Estimated by a model fitted to DFT

At the estimated r2SCAN+rVV10 level, Pm-3m YbHg(100) on Fm-3m Cu(111) shows a work per unit area to separate the interface into two free surfaces of 2.6 J m⁻².

At the estimated r2SCAN+rVV10 level, a Co₂B (211)/Co₂MnGa (110) stack shows a work per unit area to separate the interface into two free surfaces of 4.3 J m⁻².